# Approximate values from a learned model for possibly hypothetical materials

amorphous C62H23Si15 at 2.151 g/cm³ / ML-r2SCAN+rVV10 (remark: a learned potential made the glass) / formation energy per atom (E_form): 0.33 eV/atom
AlF3 (space group R-3c), O on F's site, in the growth that favours it most / ML-r2SCAN with HSE06 band edges (remark: further charges may be stable) / ΔHf (EF = E_VBM + Eg/2): 1.76 eV
CdSe(000-1)–Ir2Si interface / ML-r²SCAN / interfacial energy: 1.22 J/m²
a-Ga0.9Si0.1O1.55 / ML-r2SCAN+rVV10 (remark: a learned potential made the glass) / formation energy per atom (E_form): -2.11 eV/atom
MgTi2O2(PO4)2 (space group #14) / ML-HSE06 / ε∞: 3.34
ScPd2Si2 (space group #139), (101) slab / ML-r²SCAN / work function Φ: 3.74 eV
Li2Ca2Si5O13 (space group #14) / ML-r²SCAN / r2SCAN electronic dielectric constant: 2.54
MgTeF6 (space group #148) / ML-PBEsol+U (remark: without LO-TO splitting) / maximum zone-center phonon frequency (no LO-TO splitting): 547 cm^-1
Cu2AuGeS4 (space group #121) / ML-r²SCAN / estimated VBM–CBM gap: 0.00 eV
VAgAu4 (space group #47) / ML-r²SCAN / ΔHf: -0.09 eV/atom
ZnSe0.8125Te0.1875/In0.375Ga0.625As on Si(001) / ML-HSE06 with spin–orbit coupling (remark: this method failed a lab check) / conduction band offset ΔEc (positive if lower in ZnSe0.8125Te0.1875): -0.37 eV
a-Al0.63La0.2Si0.17O1.585 / ML-r2SCAN+rVV10 (remark: a learned potential made the glass) / formation energy per atom (E_form): -3.31 eV/atom
Ti2Ga3 on GaN(0001) / ML-r²SCAN / interfacial energy: 0.54 J/m²
Bi2Cu2O5 (space group #35) / ML-r2SCAN, quasi-harmonic to first order / r2SCAN-calculated average linear thermal expansivity at T = 300 K: 9.5 ppm/K
IrP3 (space group #204), C incorporated on the P sublattice / ML-r2SCAN with HSE06 band edges (remark: further charges may be stable) / transition level ε(0/−) measured from the VBM: 0.00 eV
Y2Ag3Sn (space group #69) / ML-PBEsol / estimated VBM–CBM gap: 0.00 eV
Nb7Cr2Ge2 (space group #65) / ML-r2SCAN+rVV10 / estimated VBM–CBM gap: 0.00 eV
ZnS0.375Te0.625/In0.5625Al0.4375As0.5625P0.4375 heterojunction, pseudomorphic on ZnSe(001) / ML-HSE06 with spin–orbit coupling (remark: this method failed a lab check) / conduction band offset ΔEc (positive if lower in ZnS0.375Te0.625): -0.21 eV
Mg2CrO4 (space group C2/c) / ML-r2SCAN+U / electron effective mass: 4.4 m0
Ba2VN3 (space group #64), Si incorporated on the vanadium sublattice / ML-HSE06 (remark: further charges may be stable) / transition level ε(0/−) measured from the VBM: 0.55 eV
LaYIn9Pd6 (space group #156) / ML-r²SCAN / Drude plasma frequency: 4.21 eV
a-Ti0.53Ge0.47O2 / ML-r2SCAN+rVV10 (remark: a learned potential made the glass) / Young's modulus: 79 GPa
PdTe3 (space group #204) / ML-r2SCAN+rVV10 / ΔHf: -0.16 eV/atom
TlFe3Te3 (space group #176), (11-20) slab / ML-r²SCAN / work function Φ: 4.35 eV
LaAgSnSe3 (space group #63) / ML-r2SCAN+rVV10 / G-modulus: 19.6 GPa
Ba2Mn4AlRh2 (space group #14) / ML-r2SCAN+rVV10 / ΔHf: -0.24 eV/atom
Co2MnN3 (space group #160) / ML-r²SCAN / bulk modulus B: 183 GPa
InBF4 (space group Pnma) / ML-r²SCAN / effective mass (holes): 5.4 m0
CdAl2Te4 (space group I-4), (100) surface / ML-r2SCAN+rVV10 / surface energy per unit area: 0.56 J/m²
Sb3Ta/a-HfO2, with 2 O/nm² at the interface / ML-r²SCAN (remark: a learned potential made the glass; this method failed a lab check) / metal gate effective work function: 4.73 eV
Li2FeF4 (space group #141) / ML-r2SCAN+U+rVV10 / effective mass (holes): 24.1 m0
hexagonal Ti2GaC(0001) on tetragonal TeO2(100) / ML-r2SCAN+rVV10 (remark: this method failed a lab check) / work of separation: 5.95 J/m²